Crystal, Symmetry, Case, Functional, Remark, Result
Te60B24Ge16 glass, -, -, ML-r²SCAN+rVV10, a learned potential made the glass, mass density (ρ) 4.99 g/cm³
Sc2WC3, C2/m, (11-3) slab, an ML model of the study of adsorption in HSE06 (starting from r²SCAN's structures), -, ΔE_ads(OH) at the HSE06 level -0.51 eV
"tetragonal TaO2(110) on top of tetragonal SnO2(110), coincidence cell 4", -, -, ML-r²SCAN+rVV10, this method failed a lab check, work of separation W_sep 2.01 J/m^2
AlAs0.9375P0.0625/Ga0.5Al0.5P on GaAs(001), -, -, ML-HSE06+SOC, this method failed a lab check, CBO (Ga0.5Al0.5P relative to AlAs0.9375P0.0625) -0.19 eV